According to ML-r2SCAN+rVV10, Ti4WO11 (P21/m) has an estimated band gap of 2.3 eV.

At the ML-HSE06+SOC level, the junction between InₓGa₁₋ₓAs (x = 0.375) and Al₀.₅Ga₀.₅As₀.₇₅Sb₀.₂₅ (substrate: GaAs(001)) (remark: this method failed a lab check) shows an electron barrier from the first layer into the second of 0.7 eV.

According to ML-DFT (r2SCAN), CsAcAm₂Zr₂Nb₂O₁₄ (#123) has a shear modulus of 72 GPa.

At the ML model of the study of adsorption in HSE06 (starting from r2SCAN's structures) level, a (10-14) slab of Ga₂SiTe (#166) shows an adsorption energy of OH by HSE06 of -0.5 eV.

According to ML-DFT (r2SCAN), Mg₄CdS₅ (#87) has a mean electron effective mass of 0.4 electron masses.

According to ML-DFT (r2SCAN), a (001) slab of MgS (#5) (from the bulk band edges) has an ionization potential of 6.6 eV.

At the ML-r2SCAN+rVV10 level, ScAlSiO5 (P21/c) shows a shear modulus of 78 GPa.

At the ML model of the study of adsorption in HSE06 (starting from r2SCAN+rVV10's structures) level, a (001) slab of BaCr₂Te₄ (#11) shows an adsorption energy of S by HSE06 of -0.3 eV.